Machine-learning estimates, not calculations

Within estimated HSE06, diffusing Al interstitials, q = +1 in ZnO (P63mc) (wurtzite) is found to have a migration barrier of 1.09 eV.
Within ML-predicted HSE06, a complex of an I_O substitution and La on the In site in InGaZnO4 (P2/m) (an ordered alloy) is found to have a binding energy (positive if they attract) (I_O(+1) + La_In(0) → I_O–La_In(+1)) of 0.19 eV.
Within ML-HSE06, the Ga vacancy next to a Cr interstitial in wurtzite GaN is found to have a complex binding energy for total charge 0 of 5.05 eV.
A K interstitial next to interstitial Mn in monoclinic HfO2 (P21/c) was studied in ML-HSE06 (remark: shallow levels aren't counted), where its +1/0 thermodynamic level (from VBM) equals 4.09 eV.